Machine-learning estimates, not calculations

Sc3InN(110) (Pm-3m)/La2TiO5(001) (Pnma) by surrogate r2SCAN+rVV10 (remark: this method failed a lab check: work of separation) => work of separation per unit area 2 J m⁻²
C(0001) (P63/mmc)/HoTl(110) (Pm-3m) by surrogate r2SCAN+rVV10 => work of separation per unit area 0.8 J m⁻²
Nb5Te4(110) (I4/m)/TmTl(100) (Pm-3m) by surrogate r2SCAN+rVV10 => work of separation per unit area 1.8 J m⁻²
Pnma Nb2C(011) on P63/mmc NiAs(10-11) by surrogate r2SCAN+rVV10 => work of separation per unit area 2.9 J m⁻²
I4/m Nb5Se4(100) on R-3m MgAl2Se4(0001) by surrogate r2SCAN+rVV10 (remark: this method failed a lab check: work of separation) => work of separation per unit area 0.2 J m⁻²
Zn(0001) on MgWO4(010) (wolframite structure) by surrogate r2SCAN+rVV10 (remark: this method failed a lab check: a work of adhesion's change between two substrates) => interface separation energy 0.4 J m⁻²
MgAg(110) (Pm-3m)/SiTe2(0001) (P-3m1) by surrogate r2SCAN+rVV10 => work of separation per unit area 1.3 J m⁻²
PdGa(111) (P213)/TiB2(0001) (P6/mmm) by surrogate r2SCAN+rVV10 => work of separation per unit area 4.3 J m⁻²
NiSi2(111) (Fm-3m)/YCuS2(001) (Pnma) by surrogate r2SCAN+rVV10 (remark: this method failed a lab check: work of separation) => work of separation per unit area 0.7 J m⁻²
Cmmm Nb5B6(010) on F-43m YPtSb(110) by surrogate r2SCAN+rVV10 (remark: this method failed a lab check: work of separation) => work of separation per unit area 3 J m⁻²
Sb(0001) deposited on MgF2(110) (rutile structure) by surrogate r2SCAN+rVV10 (remark: this method failed a lab check: a work of adhesion's change between two substrates) => interface separation energy 0.3 J m⁻²
CaCrO4(101) (I41/amd)/InAs(110) (F-43m) by surrogate r2SCAN+rVV10 => work of separation per unit area 0.4 J m⁻²
Rh(100) (Fm-3m)/CsPbBr3(010) (Pnma) by surrogate r2SCAN+rVV10 (remark: this method failed a lab check: work of separation) => work of separation per unit area 1.3 J m⁻²
TiAlN2(001) (P4/mmm) [rock salt (100)]/Ni2B(211) (I4/mcm) by surrogate r2SCAN+rVV10 => work of separation per unit area 3 J m⁻²
Ni(111) deposited on Co-terminated CoSi(111) (FeSi structure) by surrogate r2SCAN+rVV10 (remark: this method has passed no lab check, and failed one on pairs that react) => interface separation energy 4.1 J m⁻²
TaSi2(0001) (P6422)/Rh(111) (Fm-3m) by surrogate r2SCAN+rVV10 => work of separation per unit area 5.7 J m⁻²